Crystal & Theory & Remark & Conduction-edge offset (Zr$_{0.6}$Ca$_{0.4}$O$_{1.6}$ relative to InGaAs$_2$) [eV] \\
\hline
InGaAs$_2$/a-Zr$_{0.6}$Ca$_{0.4}$O$_{1.6}$ interface & ML-r2SCAN with hybrid band edges & a learned potential made the glass; this method failed a lab check & 2.69 \\